# Estimates from a network trained on simulations (not first-principles results)

| Formula | Space group | Method | Remark | Result |
|---|---|---|---|---|
| C6H14O9 | C2/c, No. 15 | ML-DFT (r2SCAN) | - | static dielectric constant ε_0 4.25 |
| amorphous Ni oxide | - | ML-r²SCAN with HSE06's shift | a learned potential made the glass; this method failed a lab check | estimated Tauc-plot optical bandgap 4.15 eV |
| crystalline Hf3Nb/a-Al2O3, with 2 O/nm² at the interface | - | ML-DFT (r2SCAN) | a learned potential made the glass | work of separation with slabs frozen at the interface geometry 3.35 J m⁻² |
| Ni (111) deposited on β-NaFeO2-structured MgSiN2 (010) | - | ML-r²SCAN+rVV10 | this method failed a lab check | W_sep 2.17 J m⁻² |